Estimated by a model fitted to DFT

Crystal, Functional, Remark, Interfacial work of separation [J/m²]
PtCoO2 (01-12)/BaZnF4 (010) interface, surrogate r2SCAN+rVV10, this method failed a lab check: work of separation, 0.7
Ag(001) on KBr(001) (rock salt structure), surrogate r2SCAN+rVV10, this method failed a lab check: a work of adhesion's change between two substrates, 0.4
Nb3Pt (111)/Sb2Te (0001) interface, surrogate r2SCAN+rVV10, -, 2.7
CoSi2 (110)/MgO (100) interface, surrogate r2SCAN+rVV10, this method failed a lab check: work of separation, 0.6
Li (100)/ScAlO3 (100) interface, surrogate r2SCAN+rVV10, this method failed a lab check: work of separation, 1.4
FeRh (110)/BaCu2Se2 (101) interface, surrogate r2SCAN+rVV10, this method failed a lab check: work of separation, 1.9
C2/m TaTe2(20-1) on R-3m YOF(0001), surrogate r2SCAN+rVV10, this method failed a lab check: work of separation, 0.3
Ta4N5 (001)/TbZn (100) interface, surrogate r2SCAN+rVV10, -, 3.3
PdCoO2 (01-12)/YNiSb (110) interface, surrogate r2SCAN+rVV10, this method failed a lab check: work of separation, 2.7
Ir (111)–InTaO4 (010) interface, surrogate r2SCAN+rVV10, this method failed a lab check: a work of adhesion's change between two substrates, 1.6
cubic TaN (100)/Ir2P (100) interface, surrogate r2SCAN+rVV10, -, 4.7
Pt (110)/SrTl (110) interface, surrogate r2SCAN+rVV10, -, 3.5
Ni2B (101)/SiC2N4 (110) interface, surrogate r2SCAN+rVV10, this method failed a lab check: work of separation, 0.6
Ge (110)/Mg2Sn (110) interface, surrogate r2SCAN+rVV10, -, 1.4
Tl(0001) on ZrSi2(001) (C49 structure), surrogate r2SCAN+rVV10, "this method has passed no lab check, and failed one on pairs that react", 1.2
Pbca PdS2(001) on Fm-3m Rb2Se(110), surrogate r2SCAN+rVV10, -, 0.4
hexagonal Co (0001)/Zn2V2O7 (110) interface, surrogate r2SCAN+rVV10, this method failed a lab check: work of separation, 1.5
Nb3B2 (100)/Al (111) interface, surrogate r2SCAN+rVV10, -, 3.8
ZrGe (110)/Mg (10-10) interface, surrogate r2SCAN+rVV10, -, 1.6
P63/mcm Ta5N6(0001) on Cmcm SrSn(010), surrogate r2SCAN+rVV10, -, 1.9
ThRh3 (110)/cubic BN (110) interface, surrogate r2SCAN+rVV10, this method failed a lab check: work of separation, 2.3
HoTl (110)/CoSn2 (101) interface, surrogate r2SCAN+rVV10, -, 1.8
TiSi (210)/CsPbF3 (110) interface, surrogate r2SCAN+rVV10, this method failed a lab check: work of separation, 1
LiCl (100)/SrSnO3 (010) interface, surrogate r2SCAN+rVV10, -, 0.8
V2O5 (001)/KCuO2 (110) interface, surrogate r2SCAN+rVV10, -, 0.5
CdCN2 (01-12)/YAlO3 (001) interface, surrogate r2SCAN+rVV10, -, 1.5
V(110) on NbO(110) (niobium monoxide structure), surrogate r2SCAN+rVV10, "this method has passed no lab check, and failed one on pairs that react", 4.1
P6222 TaGe2(10-11) on I41/amd Sn(110), surrogate r2SCAN+rVV10, -, 1.9
K3Bi (10-10)/CuAlSe2 (101) interface, surrogate r2SCAN+rVV10, -, 0.6
Sr (001)–YF3 (010) interface, surrogate r2SCAN+rVV10, this method failed a lab check: a work of adhesion's change between two substrates, 0.5
V2GaC (0001)/Ru7B3 (0001) interface, surrogate r2SCAN+rVV10, -, 6
RbHgF3 (100)/InSb (110) interface, surrogate r2SCAN+rVV10, -, 1.4